# Approximate values from a learned model (not simulated directly)

With ML-DFT (r2SCAN), we obtain for amorphous Y0.58Ti0.42O1.71 (remark: a learned potential made the glass) a static dielectric constant ε0 of 22.0.

Calculations on Ir (111) bonded to zircon-structured HfSiO4 (100) with ML-r2SCAN+rVV10 with HSE06 band edges yield an electron Schottky barrier of 3.27 eV.